ML-DFT-r2SCAN predicts that In and Cr on each other's sites in Cr4InB6 (Cmmm) (charge: 0) has a total energy change on exchanging the positions of two nearby atoms of 3.36 eV.
ML-r²SCAN+U gives the Ni–Ra exchange defect in RaNiP₂O₇ (P2₁/c, monoclinic) (charge: 0) a total energy change on exchanging the positions of two nearby atoms of 3.05 eV.
ML-r²SCAN+U predicts that the Cr–Ru exchange defect in chromium molybdenum ruthenium oxide (Cr₂Mo₆Ru₂O₁₉) (I4₁md, tetragonal) (charge: 0) has a total energy change on exchanging the positions of two nearby atoms of -0.06 eV.
ML-DFT-r2SCAN predicts that the La–Am exchange defect in lanthanum americium nitride (LaAm₅N₆) (C2/m, monoclinic) (charge: 0) has a total energy change on exchanging the positions of two nearby atoms of 0.12 eV.
ML-DFT-r2SCAN predicts that the Te–Os exchange defect in zirconium osmium telluride (Zr₅OsTe₃) (C2/m, monoclinic) (charge: 0) has a total energy change on exchanging the positions of two nearby atoms of 2.09 eV.
ML-DFT-r2SCAN predicts that the Si–Mg exchange defect in BaMg₂Si₂O₇ (Pnma, orthorhombic) (charge: 0) has a total energy change on exchanging the positions of two nearby atoms of 2.49 eV.
ML-r²SCAN+U gives the Ti–Zn exchange defect in Ti₂ZnBi₆Pb₃O₁₆ (P-1, triclinic) (charge: 0) a total energy change on exchanging the positions of two nearby atoms of 0.09 eV.
ML-DFT-r2SCAN predicts that the Ga–Ag exchange defect in Ac₂LaGaAgHg₅ (Pnma, orthorhombic) (charge: 0) has a total energy change on exchanging the positions of two nearby atoms of 0.03 eV.
ML-DFT-r2SCAN gives Mg and La on each other's sites in La2MgGe2 (P4/mbm) (charge: 0) a total energy change on exchanging the positions of two nearby atoms of 1.96 eV.
ML-DFT-r2SCAN gives the Mo–Ge exchange defect in molybdenum germanide (Mo₅Ge₃) (I4/mcm, tetragonal) (charge: 0) a total energy change on exchanging the positions of two nearby atoms of 1.92 eV.
ML-DFT-r2SCAN gives the F–O exchange defect in W₅O₁₂F₆ (P1, triclinic) (charge: 0) a total energy change on exchanging the positions of two nearby atoms of 0.55 eV.
ML-DFT-r2SCAN predicts that the Co–Ta exchange defect in tantalum cobalt phosphide (TaCoP) (Pnma, orthorhombic) (charge: 0) has a total energy change on exchanging the positions of two nearby atoms of 2.61 eV.
ML-DFT-r2SCAN predicts that the Cs–C exchange defect in cesium carbide (CsC₅) (C2/c, monoclinic) (charge: 0) has a total energy change on exchanging the positions of two nearby atoms of 6.87 eV.
ML-r²SCAN+rVV10 predicts that the S–Be exchange defect in ordered BeS₀.₂₅Se₀.₇₅ (P-43m, cubic) (charge: 0) has a total energy change on exchanging the positions of two nearby atoms of 8.12 eV.
ML-DFT-r2SCAN predicts that the Zr–Hf exchange defect in hafnium zirconium tin oxide (HfZrSn₂O₆) (R-3m, rhombohedral) (charge: 0) has a total energy change on exchanging the positions of two nearby atoms of -0.14 eV.
ML-DFT-r2SCAN gives the Mn–Rh exchange defect in manganese rhodium silicide (MnRhSi) (P-62m, hexagonal) (charge: 0) a total energy change on exchanging the positions of two nearby atoms of 0.87 eV.